Estimates for ideal, clean interfaces

* Pt (111) grown on FePd (001): estimated r²SCAN+rVV10 work of separation 5.08 J/m²
* SrMg (100) grown on MgGeP<sub>2</sub> (001): estimated r²SCAN+rVV10 (remark: this method failed a lab check: work of separation) work of separation 2.57 J/m²
* Im-3m Cr(100) on F-43m AlSb(110): estimated r²SCAN+rVV10 (remark: this method failed a lab check: work of separation) work of separation 1.94 J/m²
* Nb<sub>2</sub>C (100) grown on TiS<sub>3</sub> (10-1): estimated r²SCAN+rVV10 (remark: this method failed a lab check: work of separation) work of separation 3.05 J/m²
* SiC (100) [F-43m] grown on c-BN (110): estimated r²SCAN+rVV10 work of separation 2.19 J/m²
* SrNbO<sub>3</sub> (101) grown on TaIr<sub>3</sub> (110): estimated r²SCAN+rVV10 work of separation 3.16 J/m²
* SiO<sub>2</sub> (001) [P4<sub>3</sub>2<sub>1</sub>2] grown on CaMoO<sub>4</sub> (001): estimated r²SCAN+rVV10 work of separation 2.15 J/m²
* Pt<sub>2</sub>Si (112) grown on Mg<sub>2</sub>NF (001): estimated r²SCAN+rVV10 (remark: this method failed a lab check: work of separation) work of separation 1.32 J/m²
* WSi<sub>2</sub> (001) grown on NaYS<sub>2</sub> (10-11): estimated r²SCAN+rVV10 (remark: this method failed a lab check: work of separation) work of separation 0.92 J/m²
* Ti<sub>3</sub>Al (0001) grown on Pr (0001): estimated r²SCAN+rVV10 work of separation 2.63 J/m²
* NiB (111) grown on YSi (010): estimated r²SCAN+rVV10 work of separation 2.8 J/m²
* MoSi<sub>2</sub> (110) grown on PtSn<sub>2</sub> (111): estimated r²SCAN+rVV10 work of separation 1.86 J/m²
* Fm-3m PbTe(100) on Fm-3m CrN(100): estimated r²SCAN+rVV10 work of separation 0.75 J/m²
* Al (111) grown on Co<sub>2</sub>Si (100): estimated r²SCAN+rVV10 work of separation 4.45 J/m²
* Fe<sub>3</sub>C (110) grown on V<sub>3</sub>B<sub>2</sub> (110): estimated r²SCAN+rVV10 work of separation 5.59 J/m²
* IrO<sub>2</sub> (110) grown on cubic ZnS (110): estimated r²SCAN+rVV10 (remark: this method failed a lab check: work of separation) work of separation 1.23 J/m²
* hexagonal GaN (10-10) grown on MgSiAs<sub>2</sub> (100): estimated r²SCAN+rVV10 work of separation 1.76 J/m²
* TiSb<sub>2</sub> (112) grown on SnS<sub>2</sub> (0001): estimated r²SCAN+rVV10 (remark: this method failed a lab check: work of separation) work of separation 0.61 J/m²
* Hf<sub>3</sub>Al<sub>3</sub>C<sub>5</sub> (0001) grown on Sn (101): estimated r²SCAN+rVV10 work of separation 2.15 J/m²
* Ta<sub>2</sub>Se (001) grown on Ag<sub>2</sub>GeS<sub>3</sub> (100): estimated r²SCAN+rVV10 (remark: this method failed a lab check: work of separation) work of separation 0.44 J/m²
* Bi<sub>2</sub>Ru<sub>2</sub>O<sub>7</sub> (100) grown on ZrSi<sub>2</sub> (010): estimated r²SCAN+rVV10 work of separation 3.58 J/m²
* CaGeN<sub>2</sub> (001) grown on CuCl (110): estimated r²SCAN+rVV10 work of separation 1.26 J/m²
* Pt<sub>3</sub>Sn (111)/Nb-terminated Nb<sub>2</sub>AlC (0001) (211 MAX structure): estimated r²SCAN+rVV10 (remark: this method has passed no lab check, and failed one on pairs that react) work of separation 4.86 J/m²
* RbI (110) grown on Ba<sub>2</sub>ZnSb<sub>2</sub> (010): estimated r²SCAN+rVV10 work of separation 0.38 J/m²